# Approximate values from a learned model for materials that may not exist

| compound | symmetry | system | theory | remark | result |
|---|---|---|---|---|---|
| a-Si–Zr–Ca–Zn–O (20.4 at.% Si, 8.2 at.% Zr, 5.4 at.% Ca, 1.8 at.% Zn and 64.3 at.% O) | - | - | ML-r2SCAN with HSE06's shift | a learned potential made the glass; this method failed a lab check | estimated Tauc optical gap 5.85 eV |
| Ga2Ru3Mo | P-3m1, no. 164 | - | ML-r2SCAN+rVV10 | - | shear modulus 113 GPa |
| Cd5Te4Se | Fdd2 | - | ML-r2SCAN | - | average lattice thermal conductivity κL at 300 K without isotope scattering (Boltzmann transport equation, r2SCAN) 2.98 W/m-K |
| ScCoSi3 | Cmmm | - | ML-r2SCAN | - | plasma frequency 3.86 eV |
| C7H16N6O3 | P212121, no. 19 | - | ML-r2SCAN+rVV10 | - | estimated band gap Eg 4.47 eV |
| Bi2NiMgS6 | P21, no. 4 | (130) facet | ML-r2SCAN+rVV10 | - | surface energy per unit area 0.58 J m⁻² |
| AgCaIn4 | P4/mmm, no. 123 | - | ML-r2SCAN | - | formation enthalpy -0.27 eV atom⁻¹ |
| a-La–Pb–Te–O (27.1 at.% La, 13.6 at.% Pb, 1.7 at.% Te and 57.6 at.% O) | - | - | ML-r2SCAN with HSE06's shift | a learned potential made the glass; this method failed a lab check | estimated Tauc optical gap 2.93 eV |
| ZnTiRhLa | Pmma, no. 51 | - | ML-r2SCAN+rVV10 | - | shear modulus 27.6 GPa |
| Cr2C | Pbcn | - | ML-PBEsol | - | shear modulus 144 GPa |
| R-3m Bi3Se4(0001) on F-43m GaAs(100) | - | - | ML-r2SCAN+rVV10 | this method failed a lab check | W_sep 0.56 J m⁻² |
| BiMgBa2As | Cmc21, no. 36 | - | ML-r2SCAN and r2SCAN+rVV10 | - | electronic dielectric constant 9.0 |